Machine-learning estimates for known or invented materials:

When Ba12Sr9La3SnPt8 (R3m) is calculated with ML-r2SCAN, the σ_abs/V for a small spherical nanoparticle in water at λ = 700–1350 nm is 8.8 μm²/μm³.
When TaZr5 (P321) is calculated with ML-r2SCAN, the σ_abs/V for a small spherical nanoparticle in water at λ = 700–1350 nm is 4.06 μm²/μm³.
We ran ML-r2SCAN on Zr₃P₂ (P4/m) and found that its σ_abs/V for a small spherical nanoparticle in water at λ = 700–1350 nm is 5.03 μm²/μm³.
We ran ML-r2SCAN on Pd₉Ga₂Ca (P4/mmm) and found that its σ_abs/V for a small spherical nanoparticle in water at λ = 700–1350 nm is 5.05 μm²/μm³.